* monoclinic Cu3GeO5 in P2/c, No. 13: ML-r2SCAN meta-GGA ΔH_f -1.1 eV per atom
* triclinic Pd2Pt5P2 in P-1, No. 2: ML-r2SCAN meta-GGA unscreened plasma frequency 3.8 eV
* amorphous Zr46Hf40Si14 oxynitride with 38% N: ML-r2SCAN meta-GGA (remark: a learned potential made the glass) total dielectric constant (electronic + ionic) 23
* P63/mcm Zr5Al3C(10-10) on F-43m BP(110): ML-r²SCAN+rVV10 with HSE06 band edges (remark: this method failed a lab check) n-type Schottky barrier height 1.1 eV